These calculated values have been blurred a little, so none is exact.

Note on the N_O–Ti_Hf center in m-hafnium oxide (remark: the host may rearrange around N_O–Ti_Hf(+5)): charge-state transition level (+5/+3) referenced to the VBM with approximate HSE06 hybrid DFT is about 0.6 eV.
System: the Si_Zr–F_i center in monoclinic zirconia (P21/c, #14) (remark: the host may rearrange around Si_Zr–F_i(0); Si_Zr–F_i can rearrange into a lower defect); functional: approximate HSE06 hybrid DFT; charge-state transition level (0/−1) referenced to the VBM: 0.61 eV.
The approximate HSE06 hybrid DFT data give the charge-state transition level (+4/+3) referenced to the VBM for the Al_Hf–N_O center in ordered Hf0.5Zr0.5O2 (Pc, #7, ordered arrangement of the alloy atoms) (remark: Al_Hf–N_O(+4) has rearranged away from the named sites) as 1.3 eV.
In approximate r2SCAN meta-GGA, the charge-state transition level (+1/0) referenced to the VBM associated with the Sn_Si–Na_i center in quartz (silica) (P3221, #154) is about 3.76 eV.
We consider N on O's site next to a vacancy of Al in theta-Al2O3 (C2/m) (remark: N_O–v_Al can rearrange into a lower defect), for which the approximate HSE06 hybrid DFT charge-state transition level (+1/0) referenced to the VBM is 2.5 eV.
Turning to the point defect As_N in wurtzite aluminum nitride (remark: As_N can rearrange into a lower defect), the approximate PBE0 charge-state transition level (+3/+2) referenced to the VBM amounts to 0.8 eV.
[approximate HSE06 hybrid DFT] The charge-state transition level (0/−2) referenced to the VBM for the F_O–H_i center in alpha-quartz silica is 7.1 eV.
With exchange and correlation described by approximate PBE0, the charge-state transition level (+1/0) referenced to the VBM for the Sc_Hf–Ti_Hf center in monoclinic hafnium oxide (P21/c, #14) (remark: the host may rearrange around Sc_Hf–Ti_Hf(+1)) is about 0.53 eV.
The charge-state transition level (+1/0) referenced to the VBM that approximate r2SCAN meta-GGA assigns to Mg on Al's site next to a vacancy of O in alpha-Al2O3 (R-3c) is 2.4 eV.
